Machine-learning estimates, not calculations

We ran ML-estimated HSE06 on the +4 state of the Ti interstitial in 4H-SiC and found that its activation energy for migration is 2.49 eV.
When the +2 state of interstitial Si in bulk 2H-WSe2 is calculated with surrogate r2SCAN, the long-range migration barrier is 1.33 eV.
When interstitial Ag in charge state +2 in Si2N2O in Cmc21 (orthorhombic) is calculated with estimated HSE06, the energy barrier for diffusion (excluding formation) is 0.69 eV.
When Mo migration by the interstitial mechanism in LaAlO3 in R-3c (rhombohedral, charge 0) is calculated with estimated HSE06, the long-range migration barrier is 1.41 eV.
We ran surrogate HSE06 on Hf_int in the +4 charge state in germanium and found that its migration barrier is 1.55 eV.
We ran ML-predicted HSE06 on the Al_In-V_In pair, q = -3 in zinc-blende InP and found that its rate-limiting migration barrier is 2.32 eV.
When vacancy-mediated Re_B (V_B partner), q = -2 in cubic BN is calculated with ML-estimated HSE06, the migration barrier is 3.93 eV.
When the Re_Zn-V_Zn pair in charge state -2 in ZnS in F-43m (zinc-blende) is calculated with ML-estimated r2SCAN, the migration barrier is 1.62 eV.
When the +6 state of W in interstitial configuration in In0.5Ga0.5As, with In and Ga in alternate (001) planes (the real alloy is mostly random) is calculated with ML-HSE06, the diffusion barrier is 1.95 eV.
When interstitially diffusing C with charge 0 in GeO2 (α-quartz) is calculated with ML-predicted r2SCAN, the long-range migration barrier is 2.2 eV.
When interstitially diffusing P in charge state 0 in GaAs in F-43m (zinc-blende) is calculated with ML-predicted HSE06, the diffusion barrier is 0.73 eV.
When vacancy-assisted Be on Zr sites (with V_Zr) in charge state -6 in tetragonal ZrO2 is calculated with ML-predicted r2SCAN, the kinetic barrier to long-range diffusion is 2.2 eV.